Approximate values: calculated results with some random noise added.

According to approximate r²SCAN, the minimum energy found with respect to the nearest pair for charge 0 and defect–defect distance 3.23 Å for a complex of magnesium substituting for gallium and sulfur substituting for nitrogen in wurtzite GaN equals -0.04 eV.
If approximate r2SCAN+rVV10 with HSE06 band edges is used for SrAl$_4$O$_7$(100) [C2/c] grown on Cu$_2$CdGeSe$_4$(001) [I-42m], the resulting hole barrier from SrAl$_4$O$_7$ into Cu$_2$CdGeSe$_4$ is -1.45 eV.
The approximate HSE06 value of the highest transition state energy for dopant hopping for Ca migration by the vacancy mechanism in CdTe (F-43m, zinc-blende, on Cd's site, paired with a vacancy of Cd, charge -2) is about 0.49 eV.
The approximate r²SCAN data give the three-dimensional diffusion barrier (upper limit) for Sn$_\text{i}$ diffusion in rutile GeO$_2$ (P4$_2$/mnm, charge state +4) as about 2.7 eV.
